These calculated values have been blurred a little, so none is exact

monoclinic HfO2, La on Hf's site next to Nb on Hf's site; approximate HSE06; transition level above valence band (+2/+1): 0.29 eV